Estimates from a network trained on simulations (not calculations)

[ML-HSE06+SOC] In0.25Ga0.75P0.3125Sb0.6875/In0.4375Ga0.5625As0.3125Sb0.6875 on In0.625Al0.375As(001) (remark: this method failed a lab check): CBM of In₀.₄₃₇₅Ga₀.₅₆₂₅As₀.₃₁₂₅Sb₀.₆₈₇₅ relative to In₀.₂₅Ga₀.₇₅P₀.₃₁₂₅Sb₀.₆₈₇₅ = -0.17 eV
[ML-HSE06+SOC] Hg0.5Zn0.5Te/Zn0.1875Mg0.8125Te on Cd0.1875Mg0.8125Te(001) (remark: this method failed a lab check): CBM of Zn₀.₁₈₇₅Mg₀.₈₁₂₅Te relative to Hg₀.₅Zn₀.₅Te = 1.25 eV
[ML-HSE06+SOC] Ge/Si₀.₈₇₅Ge₀.₀₆₂₅Sn₀.₀₆₂₅ on a (001) Si₀.₇₅Ge₀.₂₅ substrate (remark: this method failed a lab check): CBM of Si₀.₈₇₅Ge₀.₀₆₂₅Sn₀.₀₆₂₅ relative to Ge = -0.40 eV
[ML-HSE06+SOC] InAs₁₋ₓPₓ (x = 0.6875)/InAs₁₋ₓPₓ (x = 0.0625) on a (110) InP substrate (remark: this method failed a lab check): CBM of InAs₀.₉₃₇₅P₀.₀₆₂₅ relative to InAs₀.₃₁₂₅P₀.₆₈₇₅ = -0.25 eV
[ML-HSE06+SOC] GaAs/Hg0.1875Cd0.8125S on GaAs(001) (remark: this method failed a lab check): CBM of Hg₀.₁₈₇₅Cd₀.₈₁₂₅S relative to GaAs = -0.76 eV
[ML-HSE06+SOC] Ge₁₋ₓSnₓ (x = 0.03125)/Ge₁₋ₓSnₓ (x = 0.09375) on a (001) Si₀.₂₅Ge₀.₇₅ substrate (remark: this method failed a lab check): CBM of Ge₀.₉₀₆₂₅Sn₀.₀₉₃₇₅ relative to Ge₀.₉₆₈₇₅Sn₀.₀₃₁₂₅ = -0.05 eV
[ML-HSE06+SOC] HgₓCd₁₋ₓTe (x = 0.5625)/ZnₓMg₁₋ₓTe (x = 0.0625) on a (110) CdTe substrate (remark: this method failed a lab check): CBM of Zn₀.₀₆₂₅Mg₀.₉₃₇₅Te relative to Hg₀.₅₆₂₅Cd₀.₄₃₇₅Te = 1.52 eV
[ML-HSE06+SOC] AlSb/AlₓGa₁₋ₓSb (x = 0.375) on a (110) In₀.₅₅₅Ga₀.₄₄₅As substrate (remark: this method failed a lab check): CBM of Al₀.₃₇₅Ga₀.₆₂₅Sb relative to AlSb = 0.12 eV